Neural-network predictions for real and hypothetical materials (not calculations)

| crystal | symmetry | case | method | remark | result |
|---|---|---|---|---|---|
| Fm-3m PbS(110) on Fm-3m PbS(100) | - | - | ML-r²SCAN+rVV10 with HSE06 band edges | - | valence offset (film less substrate) -0.1 eV |
| K₃Sc₆In₂SbS₁₅ | P2₁, No. 4 | - | ML-r²SCAN and r²SCAN+rVV10 | - | static permittivity 17 |
| Sb₁₆TeSe₁₆S₇ | Pnma, No. 62 | (001) facet | ML-r²SCAN+rVV10 | - | surface energy 0.2 J/m² |
| ScCo on top of β-Ga₂O₃(2̄01) | - | - | ML-r²SCAN | - | interface energy -3.2 J/m² |
| intermetallic YFe₁₁Al | P4/nmm, No. 129 | - | ML-r²SCAN | - | energy of formation 0.0 eV per atom |
| AuSn on top of SiGe(001) | - | - | ML-r²SCAN with HSE06 band edges | this method failed a lab check | electron barrier 0.8 eV |
| amorphous Zn52Ni24Ga21Zr3 oxide | - | - | ML-r²SCAN+rVV10 | a learned potential made the glass | formation energy -1.7 eV/atom |
| Ge₈Si₁₄Se₂₉S₄₉ glass (at.%) | - | - | ML-r²SCAN+D3 | a learned potential made the glass | predicted gap without tail states 2.2 eV |
| In0.0625Al0.9375As0.3125Sb0.6875/In0.8125Al0.1875P on InAs0.5Sb0.5(001) | - | - | ML-HSE06 + SOC | this method failed a lab check | hole barrier from the first layer into the second 0.3 eV |
| lanthanum yttrium copper telluride La₂YCuTe₅ | Cmc2₁, No. 36 | - | ML-r²SCAN | - | predicted band gap 0.3 eV |
| hafnium carbide Hf₉C | R3m, No. 160 | - | ML-r²SCAN | - | predicted band gap 0.0 eV |
| ML h-BN in contact with NbS₂ | - | - | ML-r²SCAN+rVV10 with HSE06 band edges | this method failed a lab check | electron barrier 3.9 eV |
| K₉Nb₃V₂S₉O₄ | Cmc2₁, No. 36 | (101) facet, from the bulk band edges | ML-HSE06 | - | ionization potential 3.5 eV |
| Sn27Ru5 | P4/mmm | (100) surface | ML-r²SCAN | - | surface energy 0.7 J/m² |
| Sc₅PTe₄ | R3̄m, No. 166 | - | ML-r²SCAN | - | resistivity at 300 K 57 μΩ cm |
| Sr₃SnSeS₃ | R3m, No. 160 | neutral S monovacancy, under sulfur-rich conditions | ML-r²SCAN | - | defect formation energy 4.2 eV |